{"compound": "β-Ga2O3/β-Ga0.5Al1.5O3 heterostructure, pseudomorphic on β-Ga2O3(010)", "method": "an ML model of a dielectric-dependent hybrid + spin-orbit coupling", "remark": "this method failed a lab check", "hole barrier from the first layer into the second [eV]": 0.13}
{"compound": "Cu3NbSe4", "space_group": "P-43m", "system": "vacant copper site", "method": "ML-r²SCAN+rVV10 with HSE06 band edges", "remark": "further charges may be stable", "transition level above valence band (0/-1) [eV]": 0.15}
{"compound": "Cs4BaIn3Cu4AsS12", "space_group": "Pm", "method": "ML-r2SCAN", "formation energy [eV/atom]": -0.91}
{"compound": "monoclinic Pd7Se2 (10-1)/α-Mg3Sb2 (0001) stack", "method": "ML-r²SCAN+rVV10 with HSE06 band edges", "remark": "this method failed a lab check", "electron barrier [eV]": 0.40}